monoclinic gallium(III) sulfide (space group #9), Ga-site Ir (IrGa) by ML-r2SCAN with HSE06 band edges (remark: further charges may be stable) -> (1-/0) charge transition level above the VBM 1.54 eV
monoclinic calcium metasilicate (space group #15), interstitial O (O(i)) by ML-r2SCAN with HSE06 band edges (remark: further charges may be stable) -> (1-/0) charge transition level above the VBM 2.73 eV
Zn3Te2Se (space group Cc), N on Se's site by ML-DFT-HSE06 (remark: further charges may be stable) -> (1-/0) charge transition level above the VBM 0.04 eV
orthorhombic magnesium zinc oxide MgZnO2 (space group #26), Zn-site In (InZn) by ML-DFT-HSE06 (remark: further charges may be stable) -> (1-/0) charge transition level above the VBM 4.05 eV
AgMgAsO4 (space group I-4), N on O's site by ML-r2SCAN with HSE06 band edges (remark: further charges may be stable) -> (1-/0) charge transition level above the VBM 2.43 eV
Li2SiTeS2 (space group Cmc21), Al on Si's site by ML-r2SCAN+rVV10 with HSE06 band edges (remark: further charges may be stable) -> (1-/0) charge transition level above the VBM 0.88 eV
tetragonal Al3LiAs2Se2 (space group #115), Se monovacancy (VSe) by ML-r2SCAN with HSE06 band edges (remark: further charges may be stable) -> (1-/0) charge transition level above the VBM 2.01 eV
monoclinic arsenic trisulfide (space group #14), As-site C (CAs) by ML-DFT-HSE06 (remark: further charges may be stable) -> (1-/0) charge transition level above the VBM 1.05 eV
monoclinic bismuth tantalate (space group #15), interstitial Bi (Bi(i)) by ML-r2SCAN with HSE06 band edges (remark: further charges may be stable) -> (1-/0) charge transition level above the VBM 3.39 eV
monoclinic cesium tin iodide (space group #6), I-site S (SI) by ML-r2SCAN+rVV10 with HSE06 band edges (remark: further charges may be stable) -> (1-/0) charge transition level above the VBM 0.05 eV
hexagonal aluminum nitride (space group #186), N monovacancy (VN) by ML-r2SCAN with HSE06 band edges (remark: further charges may be stable) -> (1-/0) charge transition level above the VBM 4.81 eV
trigonal Gd2Cs2SeS3 (space group #156), Cs-site Tl (TlCs) by ML-DFT-HSE06 (remark: further charges may be stable) -> (1-/0) charge transition level above the VBM 2.26 eV